Predictions of a model fitted to DFT for real and hypothetical materials (not first-principles results).

KCoCu2AuSe5 in P2/m by ML-r2SCAN+rVV10 → formation energy per atom -0.4 eV atom⁻¹
TaBH2C2 in C2/m by ML-DFT (r2SCAN) → formation energy per atom -0.2 eV atom⁻¹
SnBi3 in Im-3m by ML-r2SCAN+rVV10 → formation energy per atom 0.1 eV atom⁻¹
silver antimony selenide in I41/amd by ML-DFT (r2SCAN) → formation energy per atom -0.2 eV atom⁻¹
As3Au3SeS2O3 in P-31m by ML-DFT (r2SCAN) → formation energy per atom -0.4 eV atom⁻¹
AgFeO(SeO3) in P212121 by ML-r2SCAN+U → formation energy per atom -1.0 eV atom⁻¹
BaSr2Hg4As6Pb2 in P21/m by ML-r2SCAN+rVV10 → formation energy per atom -0.6 eV atom⁻¹
Cd4Te3O11(TeO3) in P-1 by ML-r2SCANh → formation energy per atom -1.1 eV atom⁻¹
BaCu3Ga2 in Cmmm by ML-DFT (r2SCAN) → formation energy per atom -0.2 eV atom⁻¹
InNb3O6 in P21 by ML-DFT (r2SCAN) → formation energy per atom -2.4 eV atom⁻¹
Ta4Mn5Ga in P4/mmm by ML-DFT (r2SCAN) → formation energy per atom -0.1 eV atom⁻¹
Rb5Gd2Fe5Ir3O24 in Pmm2 by ML-r2SCAN+U → formation energy per atom -1.7 eV atom⁻¹
Ni3SnPbSeS in R-3m by ML-DFT (r2SCAN) → formation energy per atom -0.3 eV atom⁻¹
TiRh2B3 in Cmcm by ML-DFT (r2SCAN) → formation energy per atom -0.6 eV atom⁻¹
BeCuP4 in P41 by ML-r2SCANh → formation energy per atom -0.2 eV atom⁻¹
Al2InSn3Pt15 in P-1 by ML-DFT (r2SCAN) → formation energy per atom -0.5 eV atom⁻¹